{"formula": "TiSe/AlGaN2(000-1) interface", "xc": "ML-r2SCAN with HSE06 band edges", "remark": "this method failed a lab check", "electron barrier [eV]": 1.66}
{"formula": "MgY/O-terminated diamond(001) interface", "xc": "ML-r2SCAN with HSE06 band edges", "remark": "this method failed a lab check", "electron barrier [eV]": 4.08}
{"formula": "AuPb2/Si(001) interface, with O segregated at the interface", "xc": "ML-r2SCAN with HSE06 band edges", "remark": "this method failed a lab check", "electron barrier [eV]": 0.66}
{"formula": "Ti4P3 on GaN(0001)", "xc": "ML-r2SCAN with HSE06 band edges", "remark": "this method failed a lab check", "electron barrier [eV]": 0.44}
{"formula": "VNi2Ga/Ga2AsP(001) interface", "xc": "ML-r2SCAN with HSE06 band edges", "remark": "this method failed a lab check", "electron barrier [eV]": 0.96}
{"formula": "ZrNi2Si2/GaSb(001) interface", "xc": "ML-r2SCAN with HSE06 band edges", "remark": "this method failed a lab check", "electron barrier [eV]": 0.48}
{"formula": "Zr3Cu4Si2/Si(001) interface, with Sr segregated at the interface", "xc": "ML-r2SCAN with HSE06 band edges", "remark": "this method failed a lab check", "electron barrier [eV]": 0.17}
{"formula": "Ta2B/AlGaN2(000-1) interface", "xc": "ML-r2SCAN with HSE06 band edges", "remark": "this method failed a lab check", "electron barrier [eV]": 1.20}
{"formula": "MoPt2Si3 on 4H-SiC(0001)", "xc": "ML-r2SCAN with HSE06 band edges", "remark": "this method failed a lab check", "electron barrier [eV]": 1.67}
{"formula": "V2AlC/AlGaN2(0001) interface", "xc": "ML-r2SCAN with HSE06 band edges", "remark": "this method failed a lab check", "electron barrier [eV]": 1.35}
{"formula": "VGe2/ZnO(000-1) interface", "xc": "ML-r2SCAN with HSE06 band edges", "remark": "this method failed a lab check", "electron barrier [eV]": 0.12}
{"formula": "NbPtSi/CdTe(110) interface", "xc": "ML-r2SCAN with HSE06 band edges", "remark": "this method failed a lab check", "electron barrier [eV]": 0.16}